Estimates for ideal, clean interfaces

formula; method; remark; result
Zr5Si3(10-11)/Nb(110) stack; surrogate r2SCAN+rVV10; -; interface separation energy 3.69 J m⁻²
ZrS(001)/Cr(111) stack; surrogate r2SCAN+rVV10; -; interface separation energy 1.68 J m⁻²
Zr5Al3C(0001)/Ta4N5(100) stack; surrogate r2SCAN+rVV10; -; interface separation energy 3.38 J m⁻²
Mo5Ge3(110)/Pd(111) stack; surrogate r2SCAN+rVV10; -; interface separation energy 4.39 J m⁻²
Ag(111) deposited on KTaO3(110); surrogate r2SCAN+rVV10; this method failed a lab check: a work of adhesion's change between two substrates; work of interfacial separation per unit area 0.63 J m⁻²
Fe4N(110)/TiO2(101) [I4_1/amd] stack; surrogate r2SCAN+rVV10; this method failed a lab check: work of separation; interface separation energy 2.02 J m⁻²
BaO(100)/MgGeP2(001) stack; surrogate r2SCAN+rVV10; -; interface separation energy 1.51 J m⁻²
Ir2Si(100)/Zr3Ge(100) stack; surrogate r2SCAN+rVV10; -; interface separation energy 5.21 J m⁻²
Fm-3m Pt(110) on Pnnm FeAs2(010); surrogate r2SCAN+rVV10; this method failed a lab check: work of separation; interface separation energy 2.82 J m⁻²
Cr3C2(001)/tetragonal HfO2(001) stack; surrogate r2SCAN+rVV10; this method failed a lab check: work of separation; interface separation energy 2.04 J m⁻²
I4/mcm V5Si3(100) on Pnnm PtO2(100); surrogate r2SCAN+rVV10; this method failed a lab check: work of separation; interface separation energy 4.97 J m⁻²
MnF2(100)/KErTe2(10-14) stack; surrogate r2SCAN+rVV10; -; interface separation energy 0.69 J m⁻²
In(110)/Nb5Si3(110) stack; surrogate r2SCAN+rVV10; -; interface separation energy 2.73 J m⁻²
F-43m ScPtSb(110) on P21/m ZrSe3(001); surrogate r2SCAN+rVV10; -; interface separation energy 1 J m⁻²
I4/mmm TaNi2(110) on P-6m2 ZrTe(11-20); surrogate r2SCAN+rVV10; -; interface separation energy 2.47 J m⁻²
Cmcm NbB(001) on I4/mmm WSi2(001); surrogate r2SCAN+rVV10; -; interface separation energy 4.29 J m⁻²
NbB2(0001)/Ti3Al(20-21) stack; surrogate r2SCAN+rVV10; -; interface separation energy 5.81 J m⁻²
Ag(001) on Re-ended ReB2(0001) (rhenium diboride structure); surrogate r2SCAN+rVV10; this method has passed no lab check, and failed one on pairs that react; work of interfacial separation per unit area 3.03 J m⁻²
NiAl(110) on PbO(001) (litharge structure); surrogate r2SCAN+rVV10; this method failed a lab check: a work of adhesion's change between two substrates; work of interfacial separation per unit area 0.56 J m⁻²
P21/c Co2Al9(001) on F-43m LiAlGe(110); surrogate r2SCAN+rVV10; this method failed a lab check: work of separation; interface separation energy 1.81 J m⁻²
Mg(10-10)/V2C(010) stack; surrogate r2SCAN+rVV10; -; interface separation energy 2.71 J m⁻²
Fe(110)/P2O5(100) stack; surrogate r2SCAN+rVV10; this method failed a lab check: work of separation; interface separation energy 0.52 J m⁻²
SrRuO3(010)/FePt(100) stack; surrogate r2SCAN+rVV10; -; interface separation energy 3.98 J m⁻²
Nb3Te(100)/NbGa3(112) stack; surrogate r2SCAN+rVV10; -; interface separation energy 3.45 J m⁻²